1. Fm-3m Ag(110) on Fm-3m ScB12(100), fit 2: ML-r²SCAN+rVV10 work function of Ag minus that of ScB12 -0.68 eV
2. α2-Ti3Al(0001) deposited on orthorhombic TiGe2(001), coincidence cell 2: ML-r²SCAN+rVV10 work function of Ti3Al minus that of TiGe2 0.35 eV
3. δ-NbN(100) deposited on Cu3Ga(021) [Pmmn]: ML-r²SCAN+rVV10 work function of NbN minus that of Cu3Ga -1.65 eV
4. Pm-3n V3Ge(110) on P63/mmc Ti(0001), fit 2: ML-r²SCAN+rVV10 work function of V3Ge minus that of Ti -0.74 eV
5. Fm-3m TaC(100) on R-3c Ni3C(10-14): ML-r²SCAN+rVV10 work function of TaC minus that of Ni3C -0.89 eV
6. bcc V(110) deposited on rhombohedral Ti2O3(01-12): ML-r²SCAN+rVV10 work function of V minus that of Ti2O3 1.86 eV
7. cubic LaH2(111) deposited on tetragonal NbAs(001): ML-r²SCAN+rVV10 work function of LaH2 minus that of NbAs -1.58 eV
8. tetragonal Ta2Ni(211) deposited on orthorhombic BaPd(010): ML-r²SCAN+rVV10 work function of Ta2Ni minus that of BaPd 2.32 eV
9. I4/mmm Pt2Si(112) on P4/nmm InBi(102): ML-r²SCAN+rVV10 work function of Pt2Si minus that of InBi 1.14 eV
10. orthorhombic V2B3(010) deposited on tetragonal Pd4S(110): ML-r²SCAN+rVV10 work function of V2B3 minus that of Pd4S -0.70 eV
11. orthorhombic Pt2Ge3(100) deposited on cubic CoSi2(110), coincidence cell 3: ML-r²SCAN+rVV10 work function of Pt2Ge3 minus that of CoSi2 -0.33 eV
12. orthorhombic Cr3C2(100) deposited on tetragonal TiGa3(112): ML-r²SCAN+rVV10 work function of Cr3C2 minus that of TiGa3 0.07 eV
13. B2 HoMg(110) deposited on WC-type ZrTe(10-10): ML-r²SCAN+rVV10 work function of HoMg minus that of ZrTe -0.83 eV
14. hexagonal WN(10-10) deposited on L21 Co2FeAl(110): ML-r²SCAN+rVV10 work function of WN minus that of Co2FeAl 0.27 eV
15. I4/mmm MoSi2(001) on P-6m2 LiPd(0001), fit 3: ML-r²SCAN+rVV10 work function of MoSi2 minus that of LiPd -0.41 eV
16. TiSi2(001) [Fddd] deposited on hexagonal WB2(0001), coincidence cell 2: ML-r²SCAN+rVV10 work function of TiSi2 minus that of WB2 -1.30 eV
17. hexagonal WN(10-12) deposited on cubic Co2MnGa(100): ML-r²SCAN+rVV10 work function of WN minus that of Co2MnGa 0.08 eV
18. cubic Mo3Si(110) deposited on tetragonal Zr2Si(001): ML-r²SCAN+rVV10 work function of Mo3Si minus that of Zr2Si -0.31 eV
19. cubic NdB6(111) deposited on fcc Pd(111): ML-r²SCAN+rVV10 work function of NdB6 minus that of Pd -1.32 eV
20. bcc V(100) deposited on tetragonal TiH2(101): ML-r²SCAN+rVV10 work function of V minus that of TiH2 -0.25 eV
21. fcc Cu(100) deposited on CrB-type TaB(001): ML-r²SCAN+rVV10 work function of Cu minus that of TaB 0.96 eV
22. fcc Pt(110) deposited on hexagonal LaCu2(0001): ML-r²SCAN+rVV10 work function of Pt minus that of LaCu2 1.68 eV
23. Fm-3m NbN(100) on Fm-3m Rh2P(100): ML-r²SCAN+rVV10 work function of NbN minus that of Rh2P -1.51 eV
24. fcc Pt(111) deposited on orthorhombic NbB(010), coincidence cell 2: ML-r²SCAN+rVV10 work function of Pt minus that of NbB 1.77 eV